Task: estimate the ML-r2SCAN+rVV10 shifted to the HSE06 gap result for CsGaFe2Cl8 (R-3).
Answer: refractive index at 589 nm for light polarized along c 1.89

Q: What does ML-r2SCAN shifted to the HSE06 gap give for InGa₃N₄ (P6₃mc)?
A: The refractive index at 589 nm for light polarized along c is 2.48.

Task: estimate the ML-r2SCAN+rVV10 shifted to the HSE06 gap result for AcBiOSe₂ (P4/nmm).
Answer: refractive index at 589 nm for light polarized along c 3.25

Task: estimate the ML-r2SCAN+rVV10 shifted to the HSE06 gap result for Ag₂PdCl₆ (R-3).
Answer: refractive index at 589 nm for light polarized along c 3.18